Learned estimates of DFT results for real and hypothetical materials (not simulated directly):

ML-r²SCAN+rVV10 shifted to the HSE06 gap gives Ag2HgSnS4 (Pc, monoclinic) a 589 nm absorption coefficient due to k-conserving transitions of 8 per μm. ML-r2SCAN predicts that Ca2MgIr2In3 (Cm, monoclinic) has a free-carrier plasma energy without interband screening of 3.9 eV. ML-r2SCAN predicts that a (11-20)-oriented surface of Y2Hf3Ge9MoO30 (P6_3, hexagonal) (from the bulk band edges) has an electron affinity χ of 4.7 eV. ML-r2SCAN gives BaPd2Ge3 (Cmcm, orthorhombic) an interband part of Im ε(ω) at a photon energy of 1.25 eV of 27. ML-HSE06 predicts that LiAl2Te3I (Cm, monoclinic) has an estimated minimum vertical band gap in the presence of SOC of 2.5 eV. ML-r²SCAN+U predicts that Mg5V2O12 (C2, monoclinic) (absolute temperature 300 K) has a lattice heat conductivity of 3.0 W/(m·K). ML-r²SCAN+U predicts that CoFe2TeO8 (Cmmm, orthorhombic) has a hole mass parallel to the c-axis of 2.5 m_0. ML-r2SCAN gives Ta2InNb3 (R-3m, rhombohedral) a DOS at the Fermi level of 1.0 per eV per atom. ML-r2SCAN predicts that YPd3In2 (P4/mmm, tetragonal) has an interband part of Im ε(ω) at a photon energy of 1 eV of 25. ML-r²SCAN+rVV10 and r²SCAN predicts that ordered SrTe0.5Se0.5 (P3m1, trigonal) has a maximum thickness-shear-mode (TSM) coupling coefficient k² of 2 %. ML-r2SCAN gives Ca2Cd2GaCuO8 (Ima2, orthorhombic) a largest gap in the phonon spectrum of 18 cm⁻¹. ML-r2SCAN gives Sc4InSiN2 (P-6m2) an interband part of Im ε(ω) at a photon energy of 1.25 eV of 23. ML-HSE06 predicts that MnSc2FeO6 (P2_1/c, monoclinic) has an electronic polarizability of 15 Å³ per formula unit. ML-r2SCAN gives Ca2YMg3 (P4/mmm) a C12 of 27 GPa. ML-r2SCAN predicts that Cu12Te8Se3S (Imm2, orthorhombic) has an estimated band gap including spin-orbit coupling of 0.0 eV. ML-r2SCAN predicts that YZnPd4 (P-6m2) has an interband part of Im ε(ω) at a photon energy of 3 eV of 11.